ML-r²SCAN predicts that NbRhCu (I4mm, tetragonal) has a bulk elastic modulus of 210 GPa.
ML-HSE06 on a learned potential's paths gives vacancy-mediated vanadium self-diffusion in TiV(PO4)2 (P1, triclinic) (ion charge: 2, path: the easiest) a migration barrier Em of 1.94 eV.
ML-r²SCAN predicts that Sr2AgO2Cl (R-3m, rhombohedral) has a G of 16.3 GPa.
ML-r²SCAN predicts that amorphous Sn52In29Si10Hf9 oxide (remark: a learned potential made the glass) has a static relative permittivity of 14.4.